Estimates, from a fitted model

Columns: ML-estimated band gap [electron-volts]; ML-estimated bulk modulus [GPa]
Cs₂Sn₀.₉₈Te₀.₀₂Cl₆ | 4.28, 9.9
Cs₀.₇₅Tl₀.₂₅AgI₂ | 2.58, 14.0
CaSbNO₂ | 2.77, 58
GaMg₃AgS₅ | 3.35, 60
Y₂.₉Gd₀.₁GaO₆ | 5.51, 152
CuBiO₂ | 1.75, 80
PrNdSe₃ | 1.58, 69
Eu₀.₂₅Sr₀.₇₅Te | 2.43, 37.6